Estimated by a model fitted to DFT

monoclinic ZrO2 (P2_1/c, monoclinic), B(Zr)-C(Zr) | ML-estimated hybrid DFT (HSE06) | binding energy (positive if they attract) (B_Zr(0) + C_Zr(0) → B_Zr–C_Zr(0)): 1.21 eV
zinc-blende GaSb (F-43m), In on Ga's site next to interstitial K | ML-hybrid DFT (HSE06) | binding energy (positive if they attract) (In_Ga(0) + K_i(+1) → In_Ga–K_i(+1)): 0.05 eV
2H-WS2 (P6_3/mmc, hexagonal), C(S)-Ga(W) | ML-predicted hybrid DFT (HSE06) (remark: shallow levels aren't counted) | transition level above valence band (-1/-2): 0.8 eV
α-Al2O3, Ba(Al)-Si(Al) | ML-estimated hybrid DFT (HSE06) | binding energy (positive if they attract) (Ba_Al(+2) + Si_Al(+1) → Ba_Al–Si_Al(+3)): -0.14 eV
w-AlN, Na(Al)-O(N) | ML-predicted hybrid DFT (HSE06) | binding energy (positive if they attract) (Fermi level at the conduction band's bottom): 1.3 eV
alpha-quartz SiO2 (P3221), C on O's site next to interstitial vanadium (V, which isn't a vacancy) | ML-hybrid DFT (HSE06) (remark: shallow levels aren't counted) | transition level above valence band (+4/+3): 0.34 eV
diamond cubic Si, Co(i)-H(i) | ML-predicted hybrid DFT (HSE06) | binding energy (positive if they attract) (Co_i(+1) + H_i(+1) → Co_i–H_i(+2)): -0.2 eV
rhombohedral LaAlO3, N(O)-Ta(Al) | estimated hybrid DFT (HSE06) | binding energy (positive if they attract) (Fermi level at the conduction band's bottom): 0.28 eV
Si3N4 (P63/m), Mn migration by the interstitial mechanism, β-phase, charge +1 | ML-hybrid DFT (HSE06) | migration barrier: 0.19 eV
SiC (F-43m, cubic), P interstitial migration, 3C, 3+ charge state | estimated DFT (r2SCAN) | migration barrier: 2.9 eV
beta-Ga2O3 (C2/m, monoclinic), Mo(Ga)-O(i) | estimated hybrid DFT (HSE06) (remark: shallow levels aren't counted) | transition level below conduction band (0/-1): 1.1 eV
CaF2 (Fm-3m), Na on Ca's site next to Te on F's site | surrogate hybrid DFT (HSE06) | binding energy (positive if they attract) (Fermi level at the conduction band's bottom): -0.02 eV
TiO2 (P4_2/mnm, tetragonal), Ru interstitial migration, rutile, 3+ charge state | surrogate DFT (r2SCAN) | migration barrier: 1.96 eV
MgO (Fm-3m), As migration by the interstitial mechanism, rock-salt, charge +5 | ML-estimated DFT (r2SCAN) | migration barrier: 3.16 eV
c-BN, Va(N)-Cr(i) | estimated hybrid DFT (HSE06) | binding energy (positive if they attract) (v_N(+1) + Cr_i(+1) → v_N–Cr_i(+2)): 1.42 eV
wurtzite GaN (P63mc), Hf on Ga's site next to interstitial Ga | ML-hybrid DFT (HSE06) | binding energy (positive if they attract) (Hf_Ga(+1) + Ga_i(+3) → Hf_Ga–Ga_i(+4)): -1.05 eV
zinc-blende InP (F-43m, cubic), Hf(In)-S(P) | ML-hybrid DFT (HSE06) | binding energy (positive if they attract) (between neutral defects): -0.35 eV
MoS2 (P6_3/mmc, hexagonal), Ga interstitial migration, bulk 2H, 3+ charge state | surrogate DFT (r2SCAN) | migration barrier: 1.13 eV
cubic Y2O3, Ga(Y)-Ni(i) | estimated hybrid DFT (HSE06) | binding energy (positive if they attract) (Ga_Y(-2) + Ni_i(0) → Ga_Y–Ni_i(-2)): 0.99 eV
A-La2O3, Fe(La)-O(La) | ML-estimated hybrid DFT (HSE06) | binding energy (positive if they attract) (between neutral defects): 0.83 eV
monoclinic HfO2, Nb(Hf)-C(i) | ML-predicted hybrid DFT (HSE06) | binding energy (positive if they attract) (between neutral defects): 1.13 eV
α-quartz GeO2, Be(Ge)-Mg(Ge) | surrogate hybrid DFT (HSE06) | binding energy (positive if they attract) (Be_Ge(-1) + Mg_Ge(0) → Be_Ge–Mg_Ge(-1)): 1.8 eV
α-Ge, Be(i)-Li(i) | ML-hybrid DFT (HSE06) | binding energy (positive if they attract) (between neutral defects): 0.51 eV
SrTiO3 (I4/mcm, tetragonal), F–vacancy pair moving on the O sublattice, tetragonal, 3+ charge state | surrogate DFT (r2SCAN) | migration barrier: 0.78 eV